compound & space group & theory & ε(0) \\
\hline
O₄₈Te₁₁UW₄ & P-1 & ML-r2SCAN & 20.9 \\
Al₂S₄Zn & I-42m & ML-r²SCAN and r²SCAN+rVV10 & 7.4 \\